Surrogate-model predictions

crystal  symmetry  case  method  remark  result
litharge-type SnO  -  Al_Sn-As_Sn pair  ML-HSE06  -  binding energy of the 0 complex 0.33 eV
bixbyite In2O3  Ia-3  Mn on In's site next to Re on In's site  estimated HSE06  -  binding energy (positive if they attract) (between neutral defects) 0.37 eV
AlN  P63mc  vacancy-mediated K_Al (V_Al partner) in charge state -5, wurtzite  ML-predicted HSE06  -  hopping barrier for long-range diffusion 2.75 eV
A-La2O3  -  Ga on La's site next to interstitial N  ML-estimated HSE06  shallow levels aren't counted  transition level above valence band (-1/-3) 4.48 eV
wurtzite ZnO  -  complex of interstitial vanadium and substitutional S on the O site  estimated hybrid DFT (HSE06)  -  binding energy (positive if they attract) (Fermi level at the conduction band's bottom) 0.1 eV
polar orthorhombic HfO2  -  W on Hf's site next to interstitial Fe  surrogate HSE06  shallow levels aren't counted  0/-1 level below the conduction band minimum 1.42 eV
4H-SiC  P63mc  Ni atom occupying a C site beside F on the C site  ML-predicted HSE06  -  defect-pair binding energy for F_C(+1) + Ni_C(+1) → F_C–Ni_C(+2) 1.39 eV
quartz (SiO2)  P3221  As-on-Si substitution with substitutional Y on the Si site as its nearest neighbour  estimated HSE06  shallow levels aren't counted  ε(0/-2) above the valence band maximum 5.35 eV
α-Al2O3  R-3c  complex of silicon substituting for oxygen and a Co_i interstitial  estimated HSE06  -  binding energy (positive if they attract) (Si_O(-2) + Co_i(+1) → Si_O–Co_i(-1)) 2.16 eV
Hf0.5Zr0.5O2 in hafnia's polar orthorhombic form, with Hf and Zr in alternate (001) planes  -  nearest-neighbour configuration of a single Cu atom replacing Hf and Ta on the Zr sublattice  ML-HSE06  -  binding energy (positive if they attract) (Fermi level at mid-gap) 0.67 eV
crystalline InGaZnO4, with Ga and Zn ordered in rows  -  Al substituting for Ga next to a Ti atom occupying an In site  ML-HSE06  -  binding energy for all-neutral constituents 0.01 eV
β-Ga2O3  -  Zr_Ga substitutional defect next to one Lu atom in place of a host Ga atom  ML-predicted HSE06  -  binding energy (positive if they attract) (between neutral defects) 0.06 eV
bulk 2H-MoS2  -  potassium interstitial beside a beryllium atom at an interstitial site  estimated HSE06  -  neutral-state association energy 0.25 eV
diamond cubic Si  Fd-3m  Ag on Si's site next to Pd on Si's site  ML-estimated HSE06  shallow levels aren't counted  0/-1 charge-state transition energy above the VBM 0.62 eV
ZrSiO4  I41/amd  O on Zr's site next to interstitial Na  ML-HSE06  shallow levels aren't counted  +3/+2 ionization level above the VBM 0.36 eV
Si2N2O  Cmc21  Fe migration by the interstitial mechanism, orthorhombic, charge +3  ML-estimated r2SCAN  -  rate-limiting migration barrier 0.72 eV